Formula; Symmetry; System; Theory; Remark; Result
Be6Si2Te3S9; I4/mmm; vacant Si site; ML-r²SCAN+rVV10 with HSE06 band edges; further charges may be stable; acceptor ionization energy (0/−1) 0.80 eV
GeSi11C12; Pm; -; ML-DFT-r2SCAN; -; formation energy per atom -0.24 eV/atom
Ir(001)–B-terminated HfB2(0001) interface; -; -; ML-r²SCAN+rVV10; this method failed a lab check; reversible work per unit area to separate the interface into two free surfaces 5.67 J m⁻²
Sc3ZrBi4; Cmmm; neutral vacant Zr site, Zr-rich; ML-r²SCAN+rVV10; -; E_f 1.32 eV
cubic ZnS(110) grown on β-Zr2N2S(0001); -; -; ML-r²SCAN+rVV10; this method failed a lab check; work per unit area to separate the interface into two free surfaces 0.59 J m⁻²
amorphous Si57Al43 oxynitride with 68% N; -; -; ML-DFT-r2SCAN; a learned potential made the glass; static dielectric constant 8.8
CoNi3Pt2; P4/mmm; -; ML-DFT-r2SCAN; -; ħω_p 6.50 eV
CuAu(101) on RuSi(110) (caesium chloride structure); -; -; ML-r²SCAN+rVV10; this method failed a lab check; reversible work per unit area to separate the interface into two free surfaces 2.79 J m⁻²
Sc2Si9C9O4; P3m1; -; ML-DFT-r2SCAN; -; CBM effective mass 0.59 m_e
Au(001)–LaInO3(010) interface; -; -; ML-r²SCAN+rVV10 with HSE06 band edges; -; Φ_Bn 2.59 eV
Ca2Pd2Ge; C2/c; -; ML-DFT-HSE06; -; predicted band gap E_g 0.00 eV
Tb3S4; Cmmm; -; ML-r²SCAN+rVV10; -; bulk modulus B 76 GPa
a-Hf26.1Ge9.6O50.2N14.1; -; -; ML-r²SCAN+rVV10; a learned potential made the glass; E_form -2.77 eV/atom
BaSr23Ca8O32; P4/mmm; -; ML-DFT-r2SCAN; -; hole effective mass 1.36 m_e
Rh; I-43m; single indium impurity atom; ML-DFT-r2SCAN; -; solution energy relative to the elemental solute -0.47 eV
TlAl2Ga2; P3m1; -; ML-DFT-r2SCAN; -; shear elastic modulus 13.1 GPa